# Neural-network predictions for known or invented materials (not simulated directly)

When Al3Ca3IrTe2 in #189 is calculated with ML-DFT (r2SCAN), the E_f is -0.99 eV/atom. We ran ML-DFT (r2SCAN) on AlS2Se3VY4 in #166 and found that its E_f is -1.79 eV/atom. When Ga9Hf8Mn3Pd4 in #166 is calculated with ML-DFT (r2SCAN), the E_f is -0.57 eV/atom. When K2As2Se3 in R-3m is calculated with ML-r2SCAN+rVV10, the E_f is -0.72 eV/atom.